| Crystal | Method | Remark | W$_{sep}$ [J/m²] |
|---|---|---|---|
| cubic HoTe(100) on orthorhombic ZnSiN$_2$(100) | ML-r2SCAN+rVV10 | this method failed a lab check | 1.57 |
| hexagonal NbSe$_2$(0001) on hexagonal CdSe(10-10) | ML-r2SCAN+rVV10 | this method failed a lab check | 0.28 |
| R-3m Sr3P2O8(01-12) on P63mc GaN(11-20), fit 2 | ML-r2SCAN+rVV10 | this method failed a lab check | 0.94 |
| hexagonal BaAl$_2$O$_4$(0001) on trigonal SrMg$_2$Sb$_2$(0001) | ML-r2SCAN+rVV10 | this method failed a lab check | 1.56 |
| SiO$_2$(110) [I-42d] on trigonal TiS$_2$(0001) | ML-r2SCAN+rVV10 | this method failed a lab check | 0.56 |
| cubic GeTe(100) on InSe(0001) [P6$_3$/mmc] | ML-r2SCAN+rVV10 | this method failed a lab check | 0.30 |
| cubic Mg$_2$Si(110) on tetragonal AlGaAs$_2$(100) [zincblende (110)] | ML-r2SCAN+rVV10 | this method failed a lab check | 1.56 |
| orthorhombic BaPd(010) on trigonal CaMg$_2$Bi$_2$(0001) | ML-r2SCAN+rVV10 | this method failed a lab check | 0.85 |
| orthorhombic CuSe$_2$(010) on tetragonal MgGeAs$_2$(001) | ML-r2SCAN+rVV10 | this method failed a lab check | 1.21 |
| cubic LiI(100) on rhombohedral Ba$_3$P$_2$O$_8$(0001) | ML-r2SCAN+rVV10 | this method failed a lab check | 0.34 |
| Pm-3m TbHg(110) on Pnnm CaCl2(110) | ML-r2SCAN+rVV10 | this method failed a lab check | 0.61 |
| cubic Fe(110) on cubic La$_2$Zr$_2$O$_7$(110) | ML-r2SCAN+rVV10 | this method failed a lab check | 1.02 |
| cubic KH(100) on hexagonal YGa$_2$(0001) | ML-r2SCAN+rVV10 | this method failed a lab check | 1.13 |
| R-3m LiCoO2(10-14) on I-42d CuGaS2(110) | ML-r2SCAN+rVV10 | this method failed a lab check | 0.85 |
| tetragonal Ba$_2$ZrO$_4$(001) on tetragonal CsAgO(101) | ML-r2SCAN+rVV10 | this method failed a lab check | 0.48 |
| cubic ZnGa$_2$O$_4$(111) on cubic TaN(100) | ML-r2SCAN+rVV10 | this method failed a lab check | 2.32 |
| cubic Pd(111) on cubic CoSi(111) | ML-r2SCAN+rVV10 | this method failed a lab check | 4.24 |
| cubic SrS(100) on monoclinic BiO$_2$(100) | ML-r2SCAN+rVV10 | this method failed a lab check | 0.69 |
| trigonal HfTe$_2$(0001) on cubic YPt$_2$(111) | ML-r2SCAN+rVV10 | this method failed a lab check | 1.43 |
| cubic YNiBi(110) on orthorhombic Zn$_2$SnO$_4$(010) [spinel (110)] | ML-r2SCAN+rVV10 | this method failed a lab check | 2.56 |
| cubic Mo$_3$Ga(100) on tetragonal IrO$_2$(110) | ML-r2SCAN+rVV10 | this method failed a lab check | 3.86 |
| tetragonal Sr$_2$ZnN$_2$(001) on tetragonal CuGaTe$_2$(110) | ML-r2SCAN+rVV10 | this method failed a lab check | 0.71 |
| tetragonal GeO$_2$(100) on cubic Bi$_{12}$SiO$_{20}$(100) | ML-r2SCAN+rVV10 | this method failed a lab check | 0.65 |
| cubic KCl(100) on rhombohedral Ba$_3$V$_2$O$_8$(0001) | ML-r2SCAN+rVV10 | this method failed a lab check | 0.38 |
| tetragonal HfSiS(001) on cubic Li$_2$O(111), fit 2 | ML-r2SCAN+rVV10 | this method failed a lab check | 0.33 |
| cubic Cu$_3$VS$_4$(100) on cubic CsF(110), fit 3 | ML-r2SCAN+rVV10 | this method failed a lab check | 0.71 |
| tetragonal Ni$_3$P(110) on orthorhombic CaB$_2$O$_4$(001) | ML-r2SCAN+rVV10 | this method failed a lab check | 0.62 |
| cubic HgF$_2$(110) on cubic BaSnO$_3$(110), fit 2 | ML-r2SCAN+rVV10 | this method failed a lab check | 2.00 |
| orthorhombic Sc$_2$Te$_3$(001) on hexagonal Ti(0001) | ML-r2SCAN+rVV10 | this method failed a lab check | 2.15 |
| cubic TiN(100) on cubic Cu(100) | ML-r2SCAN+rVV10 | this method failed a lab check | 1.78 |
| cubic SrS(100) on cubic BP(110) | ML-r2SCAN+rVV10 | this method failed a lab check | 0.35 |
| cubic Lu$_2$Ti$_2$O$_7$(110) on cubic Pd(111), fit 3 | ML-r2SCAN+rVV10 | this method failed a lab check | 1.23 |